According to ML-r2SCAN meta-GGA, melt-quenched amorphous SiO₂–CaO–Al₂O₃–B₂O₃ (53.2 mol% SiO₂, 31.2 mol% CaO, 8.7 mol% Al₂O₃, 6.9 mol% B₂O₃) (remark: a learned potential made the glass) has a zero-frequency dielectric constant of 6.82.

At the ML-HSE06 hybrid DFT level, CsNaPuCl₆ (#163) shows an estimated bandgap of 2.86 eV.

At the ML-r2SCAN meta-GGA level, the (110) surface of Cr4Ru (I4/mmm) shows an E_vac − EF of 4.66 eV.

According to ML-r²SCAN with HSE06's shift, melt-quenched amorphous S₅₂Se₄₈ (remark: a learned potential made the glass; this method failed a lab check) has an estimated Tauc gap of 1.88 eV.

At the ML-r2SCAN meta-GGA level, Bi₈O(O₂)₇(001) (#12) shows an IP of 5.66 eV.

At the ML-HSE06 hybrid DFT level, Cs₂Cr₄O₁₃ (#14) shows an estimated bandgap of 3.61 eV.

At the ML-r²SCAN+rVV10 level, melt-quenched amorphous Se₇₇Ge₁₅S₈ (remark: a learned potential made the glass) shows an energy of formation of -0.04 eV per atom.

According to ML-HSE06 hybrid DFT, HfFeSnF₉ (#57) has an ε_inf of 2.65.

According to ML-r²SCAN with HSE06's shift, melt-quenched amorphous CaO–TiO₂–HfO₂–Bi₂O₃ (44.9 mol% CaO, 27.8 mol% TiO₂, 20.3 mol% HfO₂, 7 mol% Bi₂O₃) (remark: a learned potential made the glass; this method failed a lab check) has an estimated Tauc gap of 4.14 eV.

According to an ML model of the study of adsorption in HSE06 (starting from r²SCAN's structures), Zr₄GeMoW₂O₁₈(001) (#1) has an OH adsorption energy (HSE06) of 0.50 eV.

At the ML-r2SCAN meta-GGA level, melt-quenched amorphous Si₀.₅Al₀.₂₁Sc₀.₁₉La₀.₁O₁.₂₅N₀.₃₃ (remark: a learned potential made the glass) shows an estimated electronic gap counting tail states of 3.36 eV.

According to ML-r²SCAN+rVV10, the Mg₃Ge₂O₅(OH)₄ homobilayer (remark: this method failed a lab check) has a separation work of 0.348 J/m².